Estimates from a network trained on simulations for possibly hypothetical materials (not simulated directly)

With ML-r2SCAN meta-GGA, we obtain for hexagonal La₄NS₃I₃ (P6₃mc) a highest polar longitudinal frequency of 471 cm-1.
With ML-r2SCAN and r2SCAN+rVV10, we obtain for Cd2TeI3 (P21/c) a highest polar longitudinal frequency of 183 cm-1.
With ML-r2SCAN+rVV10 and r2SCAN, we obtain for tetragonal Ag₈In₂₁La₃P₁₆Se₁₆ (P4̄m2) a highest polar longitudinal frequency of 357 cm-1.
With ML-r2SCAN meta-GGA, we obtain for orthorhombic NiBa₂H₄ (Pnma) a highest polar longitudinal frequency of 1354 cm-1.
With ML-r2SCAN and r2SCAN+rVV10, we obtain for rhombohedral Al₂HgS₂ (R3̄m) a highest polar longitudinal frequency of 503 cm-1.
With ML-r2SCAN+U and HSE06, we obtain for CoIrF6 (P-1) a highest polar longitudinal frequency of 670 cm-1.
Calculations on orthorhombic ZnCs₂F₄ (Cmcm) with ML-r2SCAN meta-GGA yield a highest polar longitudinal frequency of 459 cm-1.
Calculations on monoclinic Li₂Si₃Sb₃P₂ (C2/m) with ML-r2SCAN+rVV10 and r2SCAN yield a highest polar longitudinal frequency of 478 cm-1.
Calculations on Na3Ca2Mg4I3O18 (P-1) with ML-r2SCAN meta-GGA yield a highest polar longitudinal frequency of 812 cm-1.
With ML-r2SCAN meta-GGA, we obtain for BaSr3Te2O4 (P-3m1) a highest polar longitudinal frequency of 520 cm-1.
With ML-r2SCAN+rVV10 and r2SCAN, we obtain for monoclinic Zn₉Te₃Se₄S₂ (P2₁) a highest polar longitudinal frequency of 317 cm-1.
With ML-r2SCAN meta-GGA, we obtain for orthorhombic TeMoO₆ (Amm2) a highest polar longitudinal frequency of 948 cm-1.
Calculations on monoclinic Ga₃Al₃Sr₄TeO₁₂ (P2₁) with ML-r2SCAN meta-GGA yield a highest polar longitudinal frequency of 881 cm-1.
With ML-r2SCAN+rVV10 and r2SCAN, we obtain for monoclinic InNb₆Sc₂S₁₉ (C2) a highest polar longitudinal frequency of 432 cm-1.
Calculations on tetragonal HgSr₄As₂S₂ (I4/mmm) with ML-r2SCAN meta-GGA yield a highest polar longitudinal frequency of 297 cm-1.
Calculations on La7ScO12 (Pbcm) with ML-r2SCAN and HSE06 yield a highest polar longitudinal frequency of 613 cm-1.
Calculations on orthorhombic ZnCaO₂ (Pna2₁) with ML-r2SCAN meta-GGA yield a highest polar longitudinal frequency of 625 cm-1.
With ML-r2SCAN and r2SCAN+rVV10, we obtain for monoclinic TlMgAgTe₃ (Cm) a highest polar longitudinal frequency of 269 cm-1.
With ML-r2SCAN meta-GGA, we obtain for orthorhombic NaGeIrS₄ (Imma) a highest polar longitudinal frequency of 383 cm-1.
Calculations on orthorhombic CaZn₂As₂O₈ (Pbcm) with ML-r2SCAN meta-GGA yield a highest polar longitudinal frequency of 931 cm-1.
Calculations on orthorhombic Ta₈LuSrNaSiO₁₈ (Pnma) with ML-r2SCAN meta-GGA yield a highest polar longitudinal frequency of 880 cm-1.
With ML-r2SCAN meta-GGA, we obtain for rhombohedral BiFrO₃ (R3̄) a highest polar longitudinal frequency of 552 cm-1.
With ML-r2SCAN+U and HSE06, we obtain for orthorhombic GaNiLi₂F₇ (Imma) a highest polar longitudinal frequency of 648 cm-1.
Calculations on orthorhombic CdCsI₃ (Pnma) with ML-r2SCAN and r2SCAN+rVV10 yield a highest polar longitudinal frequency of 152 cm-1.
Calculations on monoclinic Ga₄CaSrO₈ (P2/c) with ML-r2SCAN meta-GGA yield a highest polar longitudinal frequency of 829 cm-1.
With ML-r2SCAN+U and HSE06, we obtain for monoclinic AuMo₃Zn₂Ta₃O₁₅ (C2/m) a highest polar longitudinal frequency of 853 cm-1.
Calculations on monoclinic Cs₄O₃ (P2₁/m) with ML-r2SCAN+rVV10 and r2SCAN yield a highest polar longitudinal frequency of 508 cm-1.
With ML-r2SCAN meta-GGA, we obtain for trigonal Gd₃Nd₂La₃Ge₈O₂₈ (P3̄) a highest polar longitudinal frequency of 859 cm-1.
With ML-r2SCAN and r2SCAN+rVV10, we obtain for tetragonal GaInBeSe₄ (I4̄) a highest polar longitudinal frequency of 491 cm-1.
Calculations on tetragonal PdAc₂BaO₅ (P4/mbm) with ML-r2SCAN and HSE06 yield a highest polar longitudinal frequency of 662 cm-1.
With ML-r2SCAN and PBEsol+U, we obtain for monoclinic Hf₈Te₇Se₃₂S (Cm) a highest polar longitudinal frequency of 311 cm-1.
Calculations on triclinic MoCuCa₂O₆ (P1̄) with ML-r2SCAN+U and HSE06 yield a highest polar longitudinal frequency of 816 cm-1.